YMgCsBr6 [P312, No. 149] / ML-r2SCAN+rVV10 / effective hole mass 6 mₑ
NiLa4LiO8 [Cmmm, No. 65] / ML-r²SCAN / effective hole mass 4 mₑ
Rb2SeP [Cmcm, No. 63] / ML-r2SCAN+rVV10 / effective hole mass 2.4 mₑ
NdLiKSBr3 [P21/c, No. 14] / ML-r2SCAN+rVV10 / effective hole mass 2.5 mₑ
TlH2Br3 [C2/c, No. 15] / ML-r2SCAN+rVV10 / effective hole mass 1.4 mₑ
Li2Ca3Gd6Pd3Cl2O26 [P21] / ML-r²SCAN / effective hole mass 12 mₑ
Al6Rb3K3I8Br16 [R-3, No. 148] / ML-r2SCAN+rVV10 / effective hole mass 7 mₑ
Na3TlTe2O6 [P-3, No. 147] / ML-r²SCAN / effective hole mass 2.1 mₑ
SnAg2F6 [P21/c, No. 14] / ML-r²SCAN / effective hole mass 14 mₑ
PaAgGeO4 [C2, No. 5] / ML-r²SCAN / effective hole mass 1.7 mₑ
bismuthyl iodide [P4/nmm, No. 129] / ML-r2SCAN+rVV10 / effective hole mass 0.9 mₑ
potassium bromoplatinate [Fm-3m, No. 225] / ML-r2SCAN+rVV10 / effective hole mass 1.7 mₑ